Machine-learning estimates, not calculations

ML-estimated HSE06 run on monoclinic HfO2 (space group P21/c), I on O's site next to a vacancy of O (remark: shallow levels aren't counted) finished: transition level below conduction band (-1/-2) = 0.19 eV
ML-predicted HSE06 run on m-zirconium dioxide, nearest-neighbor C_Zr–Al_Zr pair (remark: shallow levels aren't counted) finished: transition level above valence band (-1/-3) = 4.35 eV
estimated HSE06 run on 3C-SiC (space group F-43m), Mg on C's site next to Sn on Si's site finished: binding energy (positive if they attract) (Mg_C(+1) + Sn_Si(0) → Mg_C–Sn_Si(+1)) = 0.62 eV
ML-predicted HSE06 run on wurtzite AlN (space group P63mc), Br on N's site next to interstitial N finished: binding energy (positive if they attract) (Br_N(+2) + N_i(0) → Br_N–N_i(+2)) = -0.43 eV
estimated HSE06 run on HZO (space group Pc), nearest-neighbor O_Hf–Ca_Zr pair, modeled as an ordered alloy finished: binding energy (positive if they attract) (Ca_Zr(-2) + O_Hf(-1) → Ca_Zr–O_Hf(-3)) = 0.53 eV
estimated HSE06 run on sinoite (disilicon dinitride oxide), vanadium interstitial adjacent to a Hf dopant on a Si site (remark: shallow levels aren't counted) finished: transition level below conduction band (+2/+1) = 4.5 eV
ML-HSE06 run on zinc oxide, O-vacancy-assisted migration of O-site Br, 3+ charge state finished: migration barrier = 1.75 eV